{"formula": "amorphous SiKOx (Si:K = 83:17)", "xc": "ML-r2SCAN+rVV10", "remark": "a learned potential made the glass", "mass per unit volume [g/cm^3]": 2.23}
{"formula": "Cs3Na10Li3Br16", "sg": "P-1", "xc": "ML-r2SCAN+D4", "bulk modulus B [GPa]": 18.1}
{"formula": "Al2As2O7Sr", "sg": "R-3c, #167", "case": "temperature: 300", "xc": "ML-DFT (r2SCAN)", "lattice contribution to the thermal conductivity at 300 K (directional average, single isotope per element, r2SCAN + BTE) [W/m-K]": 4.0}
{"formula": "Ba4P4Se19Sn", "sg": "P21/c, #14", "xc": "ML-DFT (r2SCAN)", "G-modulus [GPa]": 11.1}
{"formula": "Ba (110) deposited on zircon-structured YPO4 (100)", "xc": "ML-r2SCAN+rVV10 with HSE06 band edges", "Schottky barrier height for electrons [eV]": 2.10}
{"formula": "GeK4O4", "sg": "P-1, #2", "case": "at 300 K", "xc": "ML-DFT (r2SCAN)", "lattice thermal conductivity κ_pure of isotopically pure material [W/m-K]": 1.11}
{"formula": "BaZrO3/Ba0.5Ca0.5Zr0.25Hf0.75O3 heterojunction grown on KNbO3(001)", "xc": "an ML model of a dielectric-dependent hybrid+SOC", "remark": "this method failed a lab check", "VBM of BaZrO3 relative to Ba0.5Ca0.5Zr0.25Hf0.75O3 [eV]": 0.13}
{"formula": "Cu3NiS24Sb8", "sg": "P1, #1", "xc": "ML-hybrid DFT (HSE06)", "estimated energy band gap [eV]": 0.66}